Surrogate-model predictions

Fm-3m Li2O(111) on R-3m Sr3P2O8(0001) | estimated r²SCAN+rVV10 | work of separation: 0.8 J/m2
P63/mmc RhTe(10-10) on Pm-3m YPt3(100) | estimated r²SCAN+rVV10 | work of separation: 2.2 J/m2
Pnma GeS(100) on P42/mnm SnO2(101) | estimated r²SCAN+rVV10 | work of separation: 0.7 J/m2
film of Pm-3m YbIn(110) on Pbcn CaNb2O6(100) | estimated r²SCAN+rVV10 (remark: this method failed a lab check: work of separation) | work of separation: 1.8 J/m2